Surrogate-model predictions

| Compound | Method | Remark | Work of separation [J/m²] |
|---|---|---|---|
| cubic LaPb3(111)/hexagonal Tb(0001) | ML-r2SCAN+rVV10 | - | 2 |
| cubic Ar(100)/rhombohedral ScBO3(10-14) | ML-r2SCAN+rVV10 | - | 0.1 |
| Pm-3m ThRh3(111) on P3121 BaZnO2(0001) | ML-r2SCAN+rVV10 | this method failed a lab check: work of separation | 2.1 |
| cubic CaF2(111)/cubic SnTe(100) | ML-r2SCAN+rVV10 | - | 0.2 |
| P4/mbm V3B2(100) on P-1 Nb2Se9(010) | ML-r2SCAN+rVV10 | this method failed a lab check: work of separation | 3.4 |
| Cmcm ScGe(010) on Cmcm YGe3(010) | ML-r2SCAN+rVV10 | - | 2.6 |
| cubic NaF(100)/cubic Mg2Si(111) | ML-r2SCAN+rVV10 | - | 0.5 |
| cubic Cu(110)/tetragonal Bi2O2Se(112) | ML-r2SCAN+rVV10 | this method failed a lab check: work of separation | 1.3 |
| monoclinic Ni3Sn4(20-1)/cubic HfN(100) | ML-r2SCAN+rVV10 | - | 2 |
| cubic YRh2(100)/trigonal CaI2(0001) | ML-r2SCAN+rVV10 | this method failed a lab check: work of separation | 0.5 |
| cubic CuS2(110)/orthorhombic CaNb2O6(100) | ML-r2SCAN+rVV10 | this method failed a lab check: work of separation | 0.6 |
| I4/mcm Hf2Si(001) on Im-3m Mo(110) | ML-r2SCAN+rVV10 | - | 4.6 |
| hexagonal Pt2Si3(10-10)/orthorhombic InS(100) | ML-r2SCAN+rVV10 | this method failed a lab check: work of separation | 0.9 |
| cubic Li(110)/orthorhombic Mg2PN3(100) | ML-r2SCAN+rVV10 | this method failed a lab check: work of separation | 1.2 |
| tetragonal SrHCl(001)/orthorhombic Sb2Se3(101) | ML-r2SCAN+rVV10 | - | 0.2 |
| Pm-3m LaPd3(110) on Pnma Co2Si(100) | ML-r2SCAN+rVV10 | - | 3.6 |
| Fm-3m LuS(100) on Pbam Bi2Al4O9(010) | ML-r2SCAN+rVV10 | this method failed a lab check: work of separation | 1.4 |
| cubic Xe(110)/hexagonal WS2(0001) | ML-r2SCAN+rVV10 | - | 0.1 |
| Pb(111) on GeO2(110) (rutile structure) | ML-r2SCAN+rVV10 | this method failed a lab check: a work of adhesion's change between two substrates | 0.7 |
| tetragonal Ni3P(110)/cubic NbC(100) | ML-r2SCAN+rVV10 | - | 2.3 |
| R-3m Bi4Se3(0001) on P-3m1 TiS2(0001) | ML-r2SCAN+rVV10 | this method failed a lab check: work of separation | 0.4 |
| orthorhombic Ir2Si(001)/cubic Co2FeAl(111) | ML-r2SCAN+rVV10 | - | 4.2 |
| rhombohedral Ni3Se2(11-20)/cubic Pb(111) | ML-r2SCAN+rVV10 | - | 2 |
| hexagonal Zr(0001)/hexagonal AlN(0001)A | ML-r2SCAN+rVV10 | this method failed a lab check: work of separation | 3.5 |
| cubic PrHg(110)/orthorhombic GdScO3(100) | ML-r2SCAN+rVV10 | this method failed a lab check: work of separation | 1.6 |
| Pt3Sn(111)/ZnO(11−20) (wurtzite structure) interface | ML-r2SCAN+rVV10 | this method failed a lab check: a work of adhesion's change between two substrates | 1.5 |
| hexagonal Cd(0001)/rhombohedral NdAlO3(10-11) | ML-r2SCAN+rVV10 | this method failed a lab check: work of separation | 0.6 |
| P63/mmc TaS2(0001) on P63/mmc Zr(0001) | ML-r2SCAN+rVV10 | - | 4.3 |
| Sn(100)/TiSi-terminated Ti5Si3(0001) (Mn5Si3 structure) interface | ML-r2SCAN+rVV10 | this method has passed no lab check, and failed one on pairs that react | 1.8 |
| hexagonal VB2(10-11)/rhombohedral PtTe(0001) | ML-r2SCAN+rVV10 | - | 1 |
| Au(001)/Pt-terminated PtCoO2(0001) (delafossite structure) interface | ML-r2SCAN+rVV10 | this method has passed no lab check, and failed one on pairs that react | 4 |
| hexagonal ZnO(10-10)/cubic C(111) | ML-r2SCAN+rVV10 | - | 3 |